Estimates, from a fitted model

Table. ML-estimated thermal conductivity κ [W/(m K)].
AsF3, 1.29
MgSi0.9V0.1N2Yb0.02O0.03, 13.9
BaNb0.05ZnSb0.95F, 1.37
MnFSe3 (R-3), 1.59
Zr0.89Y0.11O1.926, 2.72
Li2SbO2, 3.67
SrCl0.01F0.99PbBiS3, 0.83
Cu2NiO3, 6.6
Zr0.92Se0.2Ni0.98Sb0.9, 5.6
Mg0.9329Ca1.004Mn0.003Zn0.0491Fe0.011C2O6, 5.3
SmAsSe2O, 1.46
Te0.92O0.1Se0.9, 1.04
YAl3C3, 12.3
SbBr5, 0.79
BeSnAs2, 11.1
Hf3SnS8, 3.64
RhPb3, 8.8
Zr0.27SbTi0.73Co, 13.9
Ho0.02Tb1.98O3, 6.2
Zr0.8Hf0.2CoP (F-43m), 6.9
Sr4Bi6S13, 0.86
Ce2Pd2Ga, 7.1
BaAl2P2O7, 2.64
ErTl6Te3Br3Cl18, 0.323